Machine-learning estimates, not calculations

crystal; theory; remark; work of separation [J/m²]
RuO₂ (101) [P4₂/mnm]/Cu₂GeTe₃ (010) [Imm2]; estimated r²SCAN+rVV10; -; 0.69
Im-3m V(100) on P6/mmm YSi2(10-11); estimated r²SCAN+rVV10; -; 3.4
YbIn (111) [Pm3̄m]/AgI (111)B [F4̄3m]; estimated r²SCAN+rVV10; this method failed a lab check: work of separation; 1.09
FePt (101) [P4/mmm]/Y₄C₅ (100) [Pbam]; estimated r²SCAN+rVV10; -; 2.01
V₂AlC (0001) [P6₃/mmc]/Pt₂Te₃ (0001) [R3̄m]; estimated r²SCAN+rVV10; -; 2.29
TaRu (110) [P4/mmm]/GeTe (100) [Fm3̄m]; estimated r²SCAN+rVV10; this method failed a lab check: work of separation; 2.51
TiTc (111) [Pm3̄m]/CaMg₂As₂ (0001) [P3̄m1]; estimated r²SCAN+rVV10; this method failed a lab check: work of separation; 2.99
P21/m TiS3(10-1) on Pm-3m CsBr(110); estimated r²SCAN+rVV10; -; 0.28
V₃Ge (110) [Pm3̄n]/CaAg (001) [Cmcm]; estimated r²SCAN+rVV10; -; 2.3
DyCl₃ (021) [Cmcm]/MgPdF₆ (011̄2) [R3̄]; estimated r²SCAN+rVV10; -; 0.25
Ni₃S₂ (101̄1) [R32]/Zn (0001) [P6₃/mmc]; estimated r²SCAN+rVV10; -; 1.06
PrMg₂ (111) [Fd3̄m]/VRh₃ (111) [Pm3̄m]; estimated r²SCAN+rVV10; -; 3.28
CuAl₂ (110) [I4/mcm]/HfN (100) [Fm3̄m]; estimated r²SCAN+rVV10; -; 2.01
Pd₂B (101) [Pnnm]/Pd₄S (100) [P4̄2₁c]; estimated r²SCAN+rVV10; -; 3.8
Nb₂GaC (101̄0) [P6₃/mmc]/PtCoO₂ (011̄2) [R3̄m]; estimated r²SCAN+rVV10; -; 2.21
HgCdTe₂ (001) [P4̄m2] [zincblende (100)]/CaO (100) [Fm3̄m]; estimated r²SCAN+rVV10; -; 0.44
SrPd₂ (100) [Fd3̄m]/Ca₂ZnN₂ (001) [I4/mmm]; estimated r²SCAN+rVV10; this method failed a lab check: work of separation; 1.23
TaC (100) [Fm3̄m]/CuAlO₂ (011̄2) [R3̄m]; estimated r²SCAN+rVV10; this method failed a lab check: work of separation; 0.87
V₃S (101) [I4̄2m]/BiVO₄ (110) [C2/c]; estimated r²SCAN+rVV10; this method failed a lab check: work of separation; 2.36
BaMoO₄ (001) [I4₁/a]/CuAlO₂ (101̄0) [P6₃/mmc]; estimated r²SCAN+rVV10; -; 0.63
Fm-3m NaBr(100) on F-43m BeS(100); estimated r²SCAN+rVV10; -; 0.43
FePt (101) [P4/mmm]/CaAgP (101̄0) [P6̄2m]; estimated r²SCAN+rVV10; this method failed a lab check: work of separation; 2.52
CdS (110) [F4̄3m]/CuFeO₂ (011̄2) [R3̄m]; estimated r²SCAN+rVV10; -; 0.61
Mn₂Au (001) [I4/mmm]/YSi₂ (101̄1) [P6/mmm]; estimated r²SCAN+rVV10; -; 2.59
Pm-3m NbO(100) on I4/mmm Na2HgO2(001); estimated r²SCAN+rVV10; this method failed a lab check: work of separation; 3.63
Si₂N₂O (110) with a Pt₃Sn (111) overlayer; estimated r²SCAN+rVV10; this method failed its lab check; 1.92
Fm-3m Cs2SnCl6(110) on P2/c ScNbO4(110); estimated r²SCAN+rVV10; -; 0.34
AuZn (100) [Pm3̄m]/TaB₂ (101̄1) [P6/mmm]; estimated r²SCAN+rVV10; -; 2.43
R-3 Ba2BiSbO6(01-12) on P42/ncm AuI(001); estimated r²SCAN+rVV10; -; 0.38
MoP (101̄1) [P6̄m2]/GaSb (110) [F4̄3m]; estimated r²SCAN+rVV10; this method failed a lab check: work of separation; 1.92
Fd-3m ScNi2(111) on R-3 ZnSnF6(01-12); estimated r²SCAN+rVV10; this method failed a lab check: work of separation; 3.38
RbHoS₂ (0001) [R3̄m]/Nd₂O₃ (0001) [P3̄m1]; estimated r²SCAN+rVV10; -; 0.19